A fitted model's guesses for real and hypothetical materials.

[ML-r²SCAN+rVV10] monoclinic Na6Tl2Bi3 (C2/c): predicted band gap = 0.00 eV
[ML-r²SCAN+rVV10] Ti5Si4(100) deposited on Sc4C3(110), coincidence cell 2 (remark: this method failed a lab check): work of separation = 3.32 J/m²
[ML-DFT-r2SCAN] crystalline Ta3PtN4 electrode on amorphous Al2O3 (remark: a learned potential made the glass): unrelaxed work of separation = 1.16 J/m²
[an ML model of a dielectric-dependent hybrid + SOC] KNbO3/AgTa0.25Nb0.75O3 on SrTiO3(001) (remark: this method failed a lab check): electron barrier from the first layer into the second = 0.18 eV
[ML-DFT-r2SCAN] Sc3In8Ni9Pd7Au7 (F-43m): plasma frequency = 3.86 eV
[ML-RPBE] Zn2SiS4 (I-42m), (101) surface: adsorption energy of N by RPBE = 2.21 eV
[ML-r²SCAN+U] RbKPuF6 (P-31c), at 300 K: isotopically pure lattice thermal conductivity = 0.94 W/(m K)
[ML-r²SCAN+rVV10] monoclinic BaAgScPo3 (P21/m), (10-1) surface, from the bulk band edges: ionization potential = 3.28 eV
[ML-DFT-r2SCAN] MgPd7As2 (I4/mmm), (112) surface: surface energy = 1.20 J/m²
[ML-r²SCAN with HSE06's shift] non-crystalline Sn0.37Si0.32Se0.31 (remark: a learned potential made the glass; this method failed a lab check): predicted Tauc gap = 0.57 eV
[ML-r²SCAN+rVV10] monoclinic Ba3Se2S (Cc), (021) surface: surface energy = 0.59 J/m²
[ML-DFT-r2SCAN] trigonal Ca3Be2TiSi2Ru6O20 (P-3c1): hole mass = 7.5 m_e
[an ML model of a dielectric-dependent hybrid + SOC] Ca0.5Pb0.5ZrO3/PbZr0.25Ti0.75O3 on AgTaO3(001) (remark: this method failed a lab check): electron barrier from the first layer into the second = -2.01 eV
[ML-r²SCAN+rVV10 with HSE06 band edges] Pd(110)–ML arsenene interface (remark: this method failed a lab check): electron barrier = 0.98 eV
[ML-DFT-r2SCAN] trigonal Y12ZnTe2Ir5Se9 (P3m1): predicted band gap = 0.00 eV
[ML-r²SCAN+rVV10] Pnma NiSi(001) on P-6m2 NbN(10-10) (remark: this method failed a lab check): work of separation = 2.36 J/m²
[ML-DFT-r2SCAN] tetragonal GdMn2GeP (I4mm): plasma frequency = 2.13 eV
[ML-r²SCAN with HSE06 band edges] NbPt2/Si(110) (remark: this method failed a lab check): electron barrier = 0.66 eV
[ML-DFT-r2SCAN] non-crystalline Zr0.54Sc0.1N0.36 (remark: a learned potential made the glass): density = 6.01 g/cm³
[ML-r²SCAN+rVV10 with HSE06 band edges] CuRhO2(10-14)/PbTe(110) interface: valence offset (film less substrate) = -0.66 eV
[ML-DD-RSH-CAM] rhombohedral GaAlO3 (R32), Fe replacing Ga (remark: further charges may be stable): transition level above valence band (+1/0) = 1.72 eV
[ML-r²SCAN+U] monoclinic Na2CeVF8 (P2/m): hole mass = 24.4 m_e
[an ML model of a learned potential] non-crystalline Si0.61La0.21Ta0.18O1.98: density = 4.08 g/cm³
[ML-DFT-r2SCAN] tetragonal CaSnO2S (P4mm): bulk modulus = 100 GPa